Estimates from a network trained on simulations for real and hypothetical materials.

The (210) surface of CaSn2S3 (P21/m, #11) was studied in ML-r2SCAN+rVV10, where its surface energy equals 0.39 J/m².
amorphous As21Ge12S56Se11 was studied in ML-r2SCAN+D3 (remark: a learned potential made the glass), where its formation energy equals -0.12 eV/atom.
Within ML-r²SCAN, Sc4Pt2InGe4 (C2/m) is found to have a plasma frequency of 2.35 eV.
Na2Tl2MnO6 (C2/m, #12) was studied in ML-r²SCAN, where its mean electron mass equals 0.47 electron masses.